# Surrogate-model predictions for materials that may not exist (not simulated directly)

## film of P6₃/mmc Ti₂GaC(0001) on P6₃/mmc BaAgP(10-10), lattice match 2
ML-r2SCAN+rVV10 results
remark: this method failed a lab check
ideal work of separation (W_sep): 2.39 J m-2

## melt-quenched amorphous Al–Si–Hf–La–O (17.7 at.% Al, 7.7 at.% Si, 7.7 at.% Hf, 3.7 at.% La and 63.1 at.% O)
ML-r2SCAN meta-GGA results
remark: a learned potential made the glass
low-frequency dielectric constant: 10.9

## GaO₂Sr₃ (No. 21)
ML-r2SCAN meta-GGA results
plasma frequency: 2.23 eV

## melt-quenched amorphous SnGeTeSe (atomic ratio Sn:Ge:Te:Se = 12:33:22:33)
ML-r2SCAN+rVV10 results
remark: a learned potential made the glass
formation energy relative to the pure elements: -0.12 eV/atom

## amorphous SiO2/HfO2 with an oxide layer of 50% Tc and 50% Zr
ML-r2SCAN meta-GGA results
remark: a learned potential made the glass; this method failed a lab check; the HfO2 is largely crystalline
ΔVt: -0.204 V

## Cs3PaU2O9 (P-3m1), (10-13) surface
ML-r2SCAN meta-GGA results
E_vac − E_VBM: 2.81 eV

## AgN₃₂Nb₃₁ (No. 221), (111) surface
ML-RPBE results
DFT-RPBE adsorption energy E_ads of H: -0.42 eV

## Ag₃PSe₄ (No. 31), N replacing Se (N_{Se}), at the chemical potential limit most favorable to the defect
ML-r2SCAN with HSE06 band edges results
remark: further charges may be stable
formation energy with the Fermi level at midgap: 2.29 eV